Estimates, from a fitted model

For each compound: ML-estimated Debye temperature [K]; ML-estimated formation enthalpy [eV/atom]; ML-estimated isotropic shear modulus [gigapascals]; ML-estimated heat conductivity [W/(m K)]
LaMnGe3 | 269 -0.55 47.2 8.2
YbPd$_{2}$ | 213 -0.84 39.0 20.4
YPtSi | 303 -1.22 65 16.0
TiSeO | 298 -2.18 30.8 4.20
La3Ni1.97Cu0.03B2N2.9 | 326 -1.13 63 15.0
Pt$_{0.08}$Ru$_{0.92}$ | 502 0.01 181 70
Cd3Fe2O6 | 372 -1.47 47.1 5.3
Y$_{0.7}$Gd$_{0.3}$Co$_{3}$B$_{2}$ (P6/mmm, #191) | 566 -0.47 113 26.5